Estimates for ideal, clean interfaces

Calculations on Nb<sub>2</sub>GaC (0001) on top of YSi (111) with surrogate r²SCAN+rVV10 yield a separation work of 3.21 J/m2.
With surrogate r²SCAN+rVV10, we obtain for Cu<sub>3</sub>TaSe<sub>4</sub> (100) on top of ZnCr<sub>2</sub>O<sub>4</sub> (100) a separation work of 1.25 J/m2.
With surrogate r²SCAN+rVV10, we obtain for Mg (10-10) on top of Ta<sub>5</sub>N<sub>6</sub> (0001) a separation work of 2.09 J/m2.
Calculations on Ni<sub>3</sub>B (010) on top of AlB<sub>2</sub> (10-11) with surrogate r²SCAN+rVV10 yield a separation work of 4.84 J/m2.
With surrogate r²SCAN+rVV10, we obtain for In (101) on top of TiAl (001) a separation work of 3.01 J/m2.
Calculations on NdGa<sub>2</sub> (0001) on top of SrMg<sub>2</sub>As<sub>2</sub> (0001) with surrogate r²SCAN+rVV10 (remark: this method failed a lab check: work of separation) yield a separation work of 1.68 J/m2.
Calculations on KPrO<sub>2</sub> (10-14) on top of GeSe (001) with surrogate r²SCAN+rVV10 yield a separation work of 0.49 J/m2.
Calculations on LaPb<sub>3</sub> (111) on top of Zr<sub>5</sub>Te<sub>6</sub> (10-10) with surrogate r²SCAN+rVV10 yield a separation work of 0.98 J/m2.
Calculations on SrSi<sub>6</sub>N<sub>8</sub> (100) on top of BaSe (100) with surrogate r²SCAN+rVV10 yield a separation work of 1.52 J/m2.
Calculations on C2/m NbSb2(001) on Fm-3m GeTe(110) with surrogate r²SCAN+rVV10 (remark: this method failed a lab check: work of separation) yield a separation work of 1.7 J/m2.
With surrogate r²SCAN+rVV10, we obtain for TmIn<sub>3</sub> (110) on top of Rb<sub>3</sub>AuO (110) (remark: this method failed a lab check: work of separation) a separation work of 0.98 J/m2.
Calculations on P63/mmc AgCoO2(10-10) on I-42d CuGaSe2(101) with surrogate r²SCAN+rVV10 yield a separation work of 0.77 J/m2.
With surrogate r²SCAN+rVV10, we obtain for MnGa (001) on top of YPt<sub>2</sub> (111) a separation work of 3.74 J/m2.
With surrogate r²SCAN+rVV10, we obtain for TaRu (111) on top of Ta<sub>5</sub>B<sub>6</sub> (111) a separation work of 5.12 J/m2.
With surrogate r²SCAN+rVV10, we obtain for VB<sub>2</sub> (10-11) on top of Ni (111) a separation work of 4.14 J/m2.
Calculations on Zr<sub>3</sub>Te (110) on top of TiIr<sub>3</sub> (100) with surrogate r²SCAN+rVV10 yield a separation work of 5.79 J/m2.
Calculations on I4/mmm ZrAl3(001) on F-43m BN(100) with surrogate r²SCAN+rVV10 (remark: this method failed a lab check: work of separation) yield a separation work of 2.98 J/m2.
With surrogate r²SCAN+rVV10, we obtain for HoHg (111) on top of MoSi<sub>2</sub> (110) a separation work of 2.76 J/m2.
With surrogate r²SCAN+rVV10, we obtain for cubic CuI (111)B on top of Ag<sub>5</sub>SbS<sub>4</sub> (110) a separation work of 0.45 J/m2.
Calculations on Mg(0001) on Li3PO4(110) (lithiophosphate structure) with surrogate r²SCAN+rVV10 (remark: this method failed a lab check: a work of adhesion's change between two substrates) yield an ideal work of separation (W<sub>sep</sub>) of 0.39 J/m2.
Calculations on Pt<sub>3</sub>Ge<sub>2</sub> (100) on top of RbLuO<sub>2</sub> (10-14) with surrogate r²SCAN+rVV10 (remark: this method failed a lab check: work of separation) yield a separation work of 1.45 J/m2.
Calculations on ZrAl<sub>3</sub> (101) on top of YSi (010) with surrogate r²SCAN+rVV10 yield a separation work of 1.99 J/m2.
With surrogate r²SCAN+rVV10, we obtain for Ni<sub>3</sub>P (110) on top of CaS (100) (remark: this method failed a lab check: work of separation) a separation work of 1.06 J/m2.
Calculations on Nb (110) on top of NaBiO<sub>3</sub> (0001) with surrogate r²SCAN+rVV10 (remark: this method failed a lab check: work of separation) yield a separation work of 6.77 J/m2.